Estimates, from a fitted model

# ML-estimated atomic volume [Å³/atom]; ML-estimated thermal conductivity [W/(m K)]; ML-estimated bulk modulus [GPa]; ML-estimated melting point T_m [K]; ML-estimated shear modulus [GPa]
C5H5CoN3O6: 11.16 2.21 18.7 522 11
Co3Gd: 14.98 12.2 115 1449 43
Au0.9Pd0.1: 16.66 179 172 1292 32
Ca2CuMoO6: 11.87 2.19 124 1742 56
K2ZrSi3H2O10: 13.26 1.76 51 1278 33
Cs3Bi2Ta3O12: 16.50 1.05 75 1436 42
BaY2ZnTeSe7: 26.9 0.61 43.3 1288 24
MoS7Cl2 (Pnma, no. 62): 24.1 1.90 14.6 527 9